Estimated by a model fitted to DFT

| Compound | Theory | Remark | Work of separation [J/m²] |
|---|---|---|---|
| tetragonal Ba2PbO4 (110) on an anti-Ruddlesden-Popper Ca4P2O (001) substrate | estimated r2SCAN+rVV10 | - | 1.19 |
| pyrochlore Bi2Ir2O7 (110) on a cubic Nb3Ge (110) substrate | estimated r2SCAN+rVV10 | - | 5.12 |
| Al-terminated Ta2AlC (0001) covered by Pb (111) | estimated r2SCAN+rVV10 | this method has passed no lab check, and failed one on pairs that react | 1.58 |
| P63/mmc Hf(10-11) on Pnma K2SO4(100) | estimated r2SCAN+rVV10 | this method failed a lab check: work of separation | 0.82 |
| Fd-3m LuIr2(110) on P-31m BaSb2O6(10-11) | estimated r2SCAN+rVV10 | this method failed a lab check: work of separation | 2.53 |
| monoclinic Nb2Se (001) on an α-Pt2Si (101) substrate | estimated r2SCAN+rVV10 | - | 1.59 |
| cubic Laves phase ScNi2 (100) on a hexagonal Co (0001) substrate | estimated r2SCAN+rVV10 | - | 3.73 |
| I41md NbAs(001) on Fm-3m K2SnCl6(110) | estimated r2SCAN+rVV10 | this method failed a lab check: work of separation | 1.92 |
| B2 HoMg (100) on a monoclinic NdS2 (100) substrate | estimated r2SCAN+rVV10 | this method failed a lab check: work of separation | 2.03 |
| Cmcm YGe3(010) on P-3m1 BaMg2P2(0001) | estimated r2SCAN+rVV10 | this method failed a lab check: work of separation | 1.43 |
| NaTl-type LiGa (111) on a hexagonal YGa2 (10-11) substrate | estimated r2SCAN+rVV10 | - | 1.3 |
| I222 Ag2BaSnSe4(001) on Pnna GeAsSe(001) | estimated r2SCAN+rVV10 | - | 0.28 |